Surrogate-model predictions

ceria (CeO₂), silver substituting for cerium paired with a cerium vacancy | surrogate HSE06 hybrid DFT | E_bind for neutral pair from neutral constituents (positive if bound): 1.36 eV